Surrogate-model predictions for materials that may not exist (not simulated directly)

Cd2HgS3 (Cc, No. 9), Bi_Cd, growth conditions giving the lowest defect formation energy | ML-r2SCAN+rVV10 with HSE06 band edges (remark: further charges may be stable) | midgap formation energy 0.4 eV
Zn4Si3Hg2Se12 (I-4), Zn vacancy, in the growth that favours it most | ML-r2SCAN+rVV10 with HSE06 band edges (remark: further charges may be stable) | midgap formation energy 0.7 eV
Be3ZnTe4 (P-43m, No. 215), H_i, growth conditions giving the lowest defect formation energy | ML-r2SCAN with HSE06 band edges (remark: further charges may be stable) | midgap formation energy 1.8 eV
AlSb (P4/ncc, No. 130), Zr_Al, growth conditions giving the lowest defect formation energy | ML-r2SCAN with HSE06 band edges (remark: further charges may be stable) | midgap formation energy 2.2 eV
Y2BaO6 (P-31m, No. 162), F_i | an ML model of the study of a defect (r2SCAN, against HSE06's band edges) (remark: further charges may be stable) | mid-gap defect formation energy in the most favourable chemical-potential limit -0.2 eV
Ga4HgAs4Te (P2/m, No. 10), N_Te, growth conditions giving the lowest defect formation energy | ML-r2SCAN+rVV10 with HSE06 band edges (remark: further charges may be stable) | midgap formation energy 2.6 eV
Lu6Ge4O17 (P2/c, No. 13), S_O, growth conditions giving the lowest defect formation energy | ML-r2SCAN with HSE06 band edges (remark: further charges may be stable) | midgap formation energy 1.4 eV
AmHg2LiTe4 (I-42m, No. 121), H_i, growth conditions giving the lowest defect formation energy | ML-r2SCAN+rVV10 with HSE06 band edges (remark: further charges may be stable) | midgap formation energy 1.3 eV
MgCa2O3 (P-3m1, No. 164), Dy_Ca, growth conditions giving the lowest defect formation energy | ML-r2SCAN with HSE06 band edges (remark: further charges may be stable) | midgap formation energy -1.3 eV
SnGa4Sb2Te (I-42m, No. 121), H_i | an ML model of the study of a defect (r2SCAN+rVV10, against HSE06's band edges) (remark: further charges may be stable) | mid-gap defect formation energy in the most favourable chemical-potential limit 1.8 eV
Ga2MgS4 (I-4, No. 82), S_Ga, growth conditions giving the lowest defect formation energy | ML-r2SCAN+rVV10 with HSE06 band edges (remark: further charges may be stable) | midgap formation energy 2.5 eV
KCuHfSeS2 (Cmcm), S vacancy, in the growth that favours it most | ML-r2SCAN with HSE06 band edges (remark: further charges may be stable) | midgap formation energy 1.9 eV
LaGa7N8 (Cm), Er on Ga's site, in the growth that favours it most | ML-r2SCAN with HSE06 band edges (remark: further charges may be stable) | midgap formation energy 0.8 eV
Na2TlBO3 (Pmmn, No. 59), V_Na, growth conditions giving the lowest defect formation energy | ML-r2SCAN with HSE06 band edges (remark: further charges may be stable) | midgap formation energy 0.5 eV
AgPS3 (P42/mnm, No. 136), Sb_P | an ML model of the study of a defect (r2SCAN+rVV10, against HSE06's band edges) (remark: further charges may be stable) | mid-gap defect formation energy in the most favourable chemical-potential limit 0.7 eV
Ga2TeS2 (I41md, No. 109), C_Te, growth conditions giving the lowest defect formation energy | ML-r2SCAN+rVV10 with HSE06 band edges (remark: further charges may be stable) | midgap formation energy 3.6 eV
MnCoSe2 (P-4m2, #115), substitutional H impurity at the Mn site, in the growth that favours it most | ML-r2SCAN with HSE06 band edges (remark: further charges may be stable) | midgap formation energy 1.2 eV
Cs5BiMo4O16 (C2/c), Sn on Bi's site, in the growth that favours it most | ML-r2SCAN with HSE06 band edges (remark: further charges may be stable) | midgap formation energy 0.2 eV
K2TiO3 (Cmcm), Nb on Ti's site, in the growth that favours it most | ML-r2SCAN with HSE06 band edges (remark: further charges may be stable) | midgap formation energy -0.3 eV
Bi2Se3 (C2/m, No. 12), N_Se, growth conditions giving the lowest defect formation energy | ML-r2SCAN+rVV10 with HSE06 band edges (remark: further charges may be stable) | midgap formation energy 3.2 eV
MgSiN2 (Pna21, No. 33), Ir_Si, growth conditions giving the lowest defect formation energy | ML-r2SCAN with HSE06 band edges (remark: further charges may be stable) | midgap formation energy 5.6 eV
SiPbSe3S (I-4, No. 82), Tl_Pb, growth conditions giving the lowest defect formation energy | ML-r2SCAN+rVV10 with HSE06 band edges (remark: further charges may be stable) | midgap formation energy 0.3 eV
ordered CdS0.25Se0.75 (P-43m, No. 215), Li_Cd, growth conditions giving the lowest defect formation energy | ML-r2SCAN+rVV10 with HSE06 band edges (remark: further charges may be stable) | midgap formation energy 0.5 eV
SiSeS (C2/m, No. 12), N_Se, growth conditions giving the lowest defect formation energy | ML-r2SCAN+rVV10 with HSE06 band edges (remark: further charges may be stable) | midgap formation energy 2.3 eV
WSnCu6Se8 (F-43m, No. 216), N_Se, growth conditions giving the lowest defect formation energy | ML-r2SCAN with HSE06 band edges (remark: further charges may be stable) | midgap formation energy 2.4 eV
Zn2BeP2 (P1, No. 1), Al_Zn, growth conditions giving the lowest defect formation energy | ML-r2SCAN+rVV10 with HSE06 band edges (remark: further charges may be stable) | midgap formation energy 0.6 eV
CdGeGaS (R3m, No. 160), V_S, growth conditions giving the lowest defect formation energy | ML-r2SCAN with HSE06 band edges (remark: further charges may be stable) | midgap formation energy 1.2 eV
Ba3TeO4Cl2 (Amm2, No. 38), F_O | an ML model of the study of a defect (r2SCAN, against HSE06's band edges) (remark: further charges may be stable) | mid-gap defect formation energy in the most favourable chemical-potential limit 1.1 eV
CdKSb (P4/nmm, No. 129), Mn_Cd, growth conditions giving the lowest defect formation energy | ML-r2SCAN+rVV10 with HSE06 band edges (remark: further charges may be stable) | midgap formation energy 0.0 eV
NbSbO4 (Pna21, No. 33), W_Nb, growth conditions giving the lowest defect formation energy | ML-r2SCAN with HSE06 band edges (remark: further charges may be stable) | midgap formation energy -0.8 eV
BaCaSi (Pnma), Si vacancy, in the growth that favours it most | ML-r2SCAN with HSE06 band edges (remark: further charges may be stable) | midgap formation energy 0.2 eV
breathing pyrochlore Cr4GaCuS8, S_Cu, growth conditions giving the lowest defect formation energy | ML-r2SCAN with HSE06 band edges (remark: further charges may be stable) | midgap formation energy 2.3 eV